Surrogate-model predictions for materials that may not exist (not simulated directly).

ML-r2SCAN+rVV10 run on melt-quenched amorphous SiZrOxNy (Si:Zr = 93:7, O:N = 58:42) (remark: a learned potential made the glass) finished: elastic modulus (E) = 142 GPa
ML-r2SCAN+rVV10 run on melt-quenched amorphous B0.94Te0.06O1.53 (remark: a learned potential made the glass) finished: elastic modulus (E) = 31 GPa
ML-r2SCAN+rVV10 run on melt-quenched amorphous Ti0.87Zr0.09Nb0.04O2.02 (remark: a learned potential made the glass) finished: elastic modulus (E) = 124 GPa
ML-r²SCAN run on a-Au25Hf47Ni28 (remark: a learned potential made the glass; the modulus is about 15% above a fully relaxed glass's) finished: elastic modulus (E) = 99 GPa